Rough figures, taken from calculations and perturbed at random

Calculations on As at the Si position next to the C self-interstitial in 4H-carborundum with approximate HSE06 yield a transition level above valence band (+3/+2) of 0.19 eV.

With approximate HSE06, we obtain for Y at the Hf position next to Zr at the Hf position in m-hafnium(IV) oxide a binding energy (positive if they attract) (Y_Hf(0) + Zr_Hf(0) → Y_Hf–Zr_Hf(0)) of -0.18 eV.

Calculations on Y on Hf's site next to a vacancy of O in HfZrO4 [Pc] (an ordered alloy) with approximate HSE06 yield a binding energy (positive if they attract) (Y_Hf(-1) + v_O(-2) → Y_Hf–v_O(-3)) of -0.44 eV.